Mg$_2$Ru$_3$B$_2$ [#65] by ML-r²SCAN -> formation energy -0.23 eV/atom
TiZn4 [P4/mcc], (211) surface by ML-r²SCAN -> surface energy 1.41 J/m2
NdTa2O6 [C2/m], (001) surface by ML-r²SCAN+rVV10 -> work function 2.97 eV
(Rb,Sn)O$_x$-inserted amorphous SiO$_2$/HfO$_2$ (inserted cations: 75% Rb, 25% Sn) by ML-r²SCAN (remark: a learned potential made the glass; this method failed a lab check; the HfO2 is largely crystalline) -> threshold shift -1.622 V
Rb$_2$K$_4$O [#187], V$_{O}$ migration, path: the easiest by ML-r²SCAN on a learned potential's paths -> migration barrier 1.08 eV
HfZr48GeSb2Ru15 [P-6m2] by ML-r²SCAN -> shear modulus 41.4 GPa
Ga$_2$Mo$_4$O$_9$ [#147] by ML-HSE06 -> predicted band gap 2.60 eV
Na$_{0.5}$Ag$_{0.5}$TaO$_3$/SrSnO$_3$ (substrate: K$_{0.5}$Ag$_{0.5}$TaO$_3$(001)) by an ML model of a dielectric-dependent hybrid+SOC (remark: this method failed a lab check) -> hole barrier from the first layer into the second 1.05 eV
Ho$_5$In$_2$Bi [#140] by ML-r²SCAN -> shear modulus 32.2 GPa
Cs2HfMo3O12 [C2], (100) surface by ML-r²SCAN -> ionization potential 6.91 eV
ScPd4Au4 [I4/mmm], (210) surface by ML-r²SCAN -> work function 4.69 eV
InGaAs (62.5% In)/AlAsSb (87.5% Sb) (substrate: In$_{0.75}$Al$_{0.25}$As(001)) by ML-HSE06+SOC (remark: this method failed a lab check) -> hole barrier from the first layer into the second -0.21 eV
Sr$_2$B$_8$O$_{13}$(OH)$_2$ [#2] by ML-r²SCAN -> electron effective mass 0.62 m_e
Pb$_3$Te$_2$Cl$_2$ [#166] by ML-r²SCAN+rVV10 -> shear modulus 13.8 GPa
Zr2Ni on ZnO(0001) by ML-r²SCAN with HSE06 band edges (remark: this method failed a lab check) -> electron barrier -0.32 eV
amorphous Hf54Lu38Nb8 oxide by ML-r²SCAN+rVV10 (remark: a learned potential made the glass) -> density 9.02 g/cm³
LiInMo$_3$O$_8$ [#156], magnesium incorporated on the indium sublattice (Mg$_{In}$) by ML-HSE06 (remark: further charges may be stable) -> transition level above valence band (0/-1) 0.70 eV
BaTi$_{0.5}$Ge$_{0.5}$O$_3$/Ba$_{0.5}$Pb$_{0.5}$SnO$_3$ (substrate: SrZr$_{0.25}$Hf$_{0.75}$O$_3$(001)) by an ML model of a dielectric-dependent hybrid+SOC (remark: this method failed a lab check) -> electron barrier from the first layer into the second -1.02 eV
Cs$_3$KW$_2$O$_{14}$ [#2] by ML-HSE06 -> predicted band gap 4.55 eV
magnesium telluride [#194], antimony incorporated on the tellurium sublattice (Sb$_{Te}$) by an ML model of the study of a defect (r²SCAN+rVV10, against HSE06's band edges, with one trapped carrier's self-interaction removed) (remark: further charges may be stable) -> defect's formation energy in mid-gap, under the growth that favours it 0.71 eV
barium calcium tungstate [#14], nitrogen incorporated on the oxygen sublattice (N$_{O}$), in the growth regime where the defect forms most readily by ML-r²SCAN with HSE06 band edges (remark: further charges may be stable) -> formation energy with Fermi level in mid gap 1.70 eV
La2Zn4GaSi3 [P-4m2] by ML-r²SCAN -> formation energy -0.48 eV/atom
R-3m As(0001) on Fm-3m BaS(100) by ML-r²SCAN+rVV10 with HSE06 band edges (remark: this method failed a lab check) -> electron barrier 1.94 eV
Ca$_3$Ga$_2$O$_6$(100) slab [#75] by an ML model of the study of adsorption in HSE06 (starting from r²SCAN's structures) -> adsorption energy of F by HSE06 0.11 eV